Neural-network predictions for real and hypothetical materials (not first-principles results).

| compound | symmetry | case | method | C_V per unit volume [MJ/(m³ K)] |
|---|---|---|---|---|
| CrFe2S2O12 | P21/c | at 300 K | ML-r²SCAN+U | 2.17 |
| cubic Al8SbAs7 | F-43m | 300 K | ML-r²SCAN+rVV10 | 1.56 |